Surrogate-model predictions

{"formula": "Pm-3n Nb3Sn (110)/Pn-3m Cu2O (110)", "xc": "surrogate r²SCAN+rVV10", "remark": "this method failed a lab check: work of separation", "ideal work of separation [J m⁻²]": 3.9}
{"formula": "Pm-3m Ba3SnO(111) on Pnma Co2Si(100)", "xc": "surrogate r²SCAN+rVV10", "ideal work of separation [J m⁻²]": 2.5}
{"formula": "I4/m Ti5Se4 (100)/P-3m1 PtTe2 (0001)", "xc": "surrogate r²SCAN+rVV10", "ideal work of separation [J m⁻²]": 0.4}
{"formula": "Pmmn Ag3Sn (021)/Fm-3m Co2MnSi (211)", "xc": "surrogate r²SCAN+rVV10", "ideal work of separation [J m⁻²]": 2.5}
{"formula": "P-6m2 ZrTe (10-10)/P63/mcm Hf5Al3N (10-10)", "xc": "surrogate r²SCAN+rVV10", "ideal work of separation [J m⁻²]": 1.3}
{"formula": "Pnma Sr2Sn (100)/R-3c Ga2O3 (01-12)", "xc": "surrogate r²SCAN+rVV10", "ideal work of separation [J m⁻²]": 1.3}
{"formula": "P6/mmm AlB2 (0001)/I-42m Ag2BaGeS4 (100)", "xc": "surrogate r²SCAN+rVV10", "remark": "this method failed a lab check: work of separation", "ideal work of separation [J m⁻²]": 1.2}
{"formula": "Fm-3m Ir(110) on Im-3m Cr(110)", "xc": "surrogate r²SCAN+rVV10", "ideal work of separation [J m⁻²]": 5.7}
{"formula": "Fm-3m VH2 (111)/R-3 MgTiO3 (0001)", "xc": "surrogate r²SCAN+rVV10", "remark": "this method failed a lab check: work of separation", "ideal work of separation [J m⁻²]": 1.5}
{"formula": "Pnma SrCO3 (101)/Pna21 MgSiN2 (010)", "xc": "surrogate r²SCAN+rVV10", "ideal work of separation [J m⁻²]": 1.1}
{"formula": "P63/mmc Os (0001)/P21/c Pd7Se2 (001)", "xc": "surrogate r²SCAN+rVV10", "ideal work of separation [J m⁻²]": 3.3}
{"formula": "Pm-3m CoAl(111) on P-1 Bi4O7(010)", "xc": "surrogate r²SCAN+rVV10", "remark": "this method failed a lab check: work of separation", "ideal work of separation [J m⁻²]": 2.5}